Surrogate-model predictions

| compound | symmetry | case | method | remark | result |
|---|---|---|---|---|---|
| BAs | F-43m | Sb_B–V_B pair [+1], zinc-blende | ML-predicted r2SCAN | - | migration enthalpy 4.25 eV |
| 4H-SiC | - | Au on the Si sublattice and the F interstitial side by side | ML-predicted HSE06 | shallow levels aren't counted | E_C − ε(+1/0) 2.78 eV |
| tetragonal GeO2 | - | Ta on the Ge sublattice paired with the Sr_Ge substitutional defect at nearest-neighbour distance | ML-estimated HSE06 | - | association energy for Sr_Ge(+1) + Ta_Ge(+1) → Sr_Ge–Ta_Ge(+2) 0.15 eV |
| GaP | - | substitutional Re on the Ga sublattice diffusing with a Ga vacancy with charge +1, zinc-blende | ML-estimated r2SCAN | - | migration barrier 2.55 eV |
| zinc-blende CdTe | - | interstitially diffusing Au in charge state +1 | ML-r2SCAN | - | migration barrier 0.48 eV |
| silicon | - | interstitial Co next to interstitial Cu | ML-estimated HSE06 | - | binding energy (positive if they attract) (Fermi level at the conduction band's bottom) 0.64 eV |
| monoclinic ZrO2 | P21/c | Zr vacancy beside a Ga_Zr substitution | ML-HSE06 | - | energy lowering upon pairing, Ga_Zr(-1) + v_Zr(0) → Ga_Zr–v_Zr(-1) 0.65 eV |
| Si2N2O | Cmc21 | single As atom replacing O next to a single Li interstitial | estimated HSE06 | - | energy gain upon As_O(-1) + Li_i(-1) → As_O–Li_i(-2) 0.11 eV |
| θ-Al2O3 | - | Fe at an interstitial site immediately neighbouring the P_O substitutional defect | ML-estimated HSE06 | shallow levels aren't counted | +3/+2 transition level relative to the CBM (downward) 5.23 eV |
| o-HfO2 | Pca21 | C_O-Li_Hf complex | surrogate HSE06 | - | binding energy (positive if they attract) (between neutral defects) 7.87 eV |
| Hf0.5Zr0.5O2 in hafnia's polar orthorhombic form, with Hf and Zr in alternate (001) planes | - | oxygen vacancy paired with interstitial lithium | surrogate HSE06 | - | binding energy with pair and constituents neutral 1.17 eV |
| zinc-blende ZnS | - | substitutional Na on the Zn site paired with a single Nb atom replacing Zn at nearest-neighbour distance | ML-predicted HSE06 | shallow levels aren't counted | transition level for 0/-1 relative to the VBM 2.94 eV |
| ZnO | P63mc | P hopping via vacancies, wurtzite, on O's site, paired with a vacancy of O, charge -1 | estimated HSE06 | - | long-range migration barrier 2.93 eV |
| rutile TiO2 | P42/mnm | O monovacancy and one As atom in place of a host Ti atom side by side | surrogate HSE06 | shallow levels aren't counted | +3/+1 level, VBM-referenced 2.6 eV |
| wurtzite GaN | - | Se on the N site beside In replacing a Ga atom | ML-HSE06 | - | binding energy (positive if they attract) (In_Ga(0) + Se_N(+1) → In_Ga–Se_N(+1)) -0.19 eV |
| beta-Ga2O3 | - | Ge_Ga-Co_i pair | ML-predicted HSE06 | shallow levels aren't counted | E(+3/+2) − E_VBM 2.09 eV |
| zircon, ZrSiO4 | - | Zn occupying one Si site paired with As occupying one O site at nearest-neighbour distance | ML-HSE06 | shallow levels aren't counted | CBM-referenced depth of ε(+5/+4) 5.77 eV |
| AlAs | F-43m | Sb_i in the +1 charge state, zinc-blende | ML-predicted r2SCAN | - | migration barrier 1.05 eV |
| beta-Si3N4 | - | S on the N sublattice immediately neighbouring a vacant Si site | ML-predicted HSE06 | - | pair binding energy for a Fermi level at the valence band's top 3.64 eV |
| ZnTe | - | Nb_Zn with a neighbouring V_Zn with charge -2, zinc-blende | ML-r2SCAN | - | migration barrier 1.52 eV |
| α-Ge | - | extra, interstitial oxygen atom beside a Te_Ge substitution | surrogate HSE06 | - | E_B (neutral) 0.11 eV |
| cubic diamond (C) | - | defect pair of a substitutional vanadium impurity and a substitutional vanadium impurity | surrogate hybrid DFT (HSE06) | - | binding energy (positive if they attract) (vanadium_C(0) + vanadium_C(0) → vanadium_C–vanadium_C(0)) 1.76 eV |
| HfSiO4 | I41/amd | first-neighbour pair formed by an interstitial Ni atom and Al on the Hf sublattice | estimated HSE06 | - | stabilization energy of the pair in Al_Hf(0) + Ni_i(+2) → Al_Hf–Ni_i(+2) 2.34 eV |
| bixbyite In2O3 | Ia-3 | nearest-neighbor pair of Ni in place of one In atom and La replacing an In atom | surrogate HSE06 | shallow levels aren't counted | transition level above valence band (0/-1) 1.3 eV |
| Y2O3 | Ia-3 | Cl_i(+1), bixbyite | ML-estimated r2SCAN | - | migration barrier 1.68 eV |
| α-SnO | P4/nmm | Cr_i-K_i complex | estimated HSE06 | - | binding energy for all-neutral constituents 0.24 eV |
| cubic Sc2O3 | Ia-3 | substitutional Sn on the Sc site adjacent to interstitial Na | estimated HSE06 | shallow levels aren't counted | ε(0/-2) − E_V 5.58 eV |
| zinc-blende InP | F-43m | Ta_In substitutional defect and the Cr_i defect side by side | ML-predicted HSE06 | shallow levels aren't counted | ε(+3/+2) − E_V 0.22 eV |
| B1 MgO | - | titanium atom occupying a magnesium site beside arsenic in place of one magnesium atom | ML-HSE06 | - | neutral binding energy 1.29 eV |
| tetragonal SrTiO3 | I4/mcm | Ca on Ti's site next to Sn on Ti's site | surrogate HSE06 | shallow levels aren't counted | distance of the 0/-2 level below the conduction band 2.52 eV |
| InGaZnO4 | P2/m | Y_Zn-F_i pair, an ordered alloy | ML-predicted HSE06 | - | energy gain upon Y_Zn(+1) + F_i(-1) → Y_Zn–F_i(0) 0.93 eV |
| wurtzite AlN | P63mc | Hf_Al-Re_Al pair | ML-predicted HSE06 | - | charge-conserving binding energy for Hf_Al(+1) + Re_Al(0) → Hf_Al–Re_Al(+1) 0.44 eV |